Surrogate-model predictions

At the ML-estimated r2SCAN+rVV10 level, P-6m2 NbN(10-10) on P63/mmc C(0001) shows a work of separation of 0.5 J/m².